| crystal | space group | case | theory | formation energy [eV] |
|---|---|---|---|---|
| SrNi₂Si | P6₃/mmc, No. 194 | neutral Ni-site vacancy, Ni-rich growth conditions | ML-DFT (r2SCAN) | 0.99 |
| Mn₃Te₄ | R3̄m, No. 166 | neutral Te-site vacancy, Te-rich growth conditions | ML-r2SCAN+rVV10 | 1.55 |
| WRe3N | Pmm2 | neutral N vacancy, N-rich | ML-DFT (r2SCAN) | 1.70 |
| Al₄Ge₉SiO₂₆ | P1, No. 1 | neutral Al-site vacancy, Al-rich growth conditions | ML-DFT (r2SCAN) | 13.11 |
| Ba₃Cu₄As₄ | Immm, No. 71 | neutral Ba-site vacancy, Ba-rich growth conditions | ML-DFT (r2SCAN) | 3.41 |
| Ag2Ta2WTeO12 | C2/m | neutral O vacancy, O-rich | ML-hybrid DFT (HSE06) | 2.13 |
| Nb₃Co₃Ir₂ | R3, No. 146 | neutral Nb-site vacancy, Nb-rich growth conditions | ML-DFT (r2SCAN) | 2.56 |
| Ga₂Ag₉Sb | F4̄3m, No. 216 | neutral Ga-site vacancy, Ga-rich growth conditions | ML-DFT (r2SCAN) | 0.42 |
| ZnGeTeO₆ | P3̄1c, No. 163 | neutral Ge-site vacancy, Ge-rich growth conditions | ML-DFT (r2SCAN) | 10.33 |
| Sc₂NbN | Immm, No. 71 | neutral Sc-site vacancy, Sc-rich growth conditions | ML-DFT (r2SCAN) | 3.19 |
| SrCa₇Ag₂O₁₀ | P3̄m1, No. 164 | neutral O-site vacancy, O-rich growth conditions | ML-DFT (r2SCAN) | 1.96 |
| Li₁₂Mg₃Zr₆As₁₄ | P3̄, No. 147 | neutral As-site vacancy, As-rich growth conditions | ML-DFT (r2SCAN) | 3.19 |